All values below are estimates from a machine-learned model of what the named method would give, not calculations or measurements. Some random noise has been added.

Next is the nearest-neighbour pair of Bi substituting for W and Se at a site normally held by S in bulk 2H-WS2, where ML-HSE06 puts the binding energy (drop in energy from two distant neutral defects to one neutral pair) at 0.1 eV.
Note on the Mg-on-Hf substitution next to the Mo_i defect in monoclinic HfO2 (remark: all defects neutral): binding energy with ML-HSE06 is 5.6 eV.
This section concerns a single P atom replacing C and substitutional Ru on the Si site side by side in 3C-SiC, whose neutral complex binding energy in ML-HSE06 is 3.1 eV.
Within ML-HSE06, the binding energy (energy released when two neutral defects form a neutral pair) for a single Au interstitial directly beside substitutional C on the N site in bulk hexagonal BN comes to 2.4 eV.
In this work, the binding energy (neutral pair relative to its separate neutral parts, positive if bound) for a single O atom replacing N with Sr substituting for Si as its nearest neighbour in β-Si3N4 at the ML-HSE06 level is 5.60 eV.
Q: What is the ML-HSE06 defect binding energy (pair and separate parts all uncharged, positive means bound) for the V_Hf defect as a nearest neighbour of Na occupying one Hf site in HfSiO4? A: 0.4 eV.
System: a complex of one O atom in an interstitial position and a single Cr atom replacing Al at nearest-neighbour separation in α-Al2O3; functional: ML-HSE06; binding energy (separated minus paired, all defects neutral): 1.51 eV.
